ML estimates for possibly hypothetical materials (not calculations).

Q: What does ML-r2SCANh give for scandium orthotantalate (ScTaO<sub>4</sub>) (P-31m, No. 162)?
A: The static dielectric constant ε<sub>0</sub> is 26.4.

Task: estimate the ML-PBEsol+U result for SrSn<sub>3</sub>F<sub>12</sub> (P-1, No. 2).
Answer: static dielectric constant ε<sub>0</sub> 9.4

Task: estimate the ML-r2SCAN and r2SCAN+rVV10 result for Be<sub>3</sub>Si<sub>2</sub>P<sub>4</sub> (C2/c, No. 15).
Answer: static dielectric constant ε<sub>0</sub> 11.0

Task: estimate the ML-r2SCAN result for Sr<sub>2</sub>TaN<sub>3</sub> (Cmcm, No. 63).
Answer: static dielectric constant ε<sub>0</sub> 17.4

Q: What does ML-r2SCAN give for NaCuSi<sub>3</sub>S<sub>7</sub> (P1, No. 1)?
A: The static dielectric constant ε<sub>0</sub> is 8.5.

Task: estimate the ML-r2SCAN result for La<sub>3</sub>Ga<sub>3</sub>Al<sub>2</sub>SnO<sub>14</sub> (P321, No. 150).
Answer: static dielectric constant ε<sub>0</sub> 20.8

Q: What does ML-r2SCAN give for LaMg<sub>2</sub>CrN<sub>4</sub> (Pmn2<sub>1</sub>, No. 31)?
A: The static dielectric constant ε<sub>0</sub> is 17.9.

Q: What does ML-r2SCAN and r2SCAN+rVV10 give for Li<sub>3</sub>TaSe<sub>4</sub> (I-42m, No. 121)?
A: The static dielectric constant ε<sub>0</sub> is 6.16.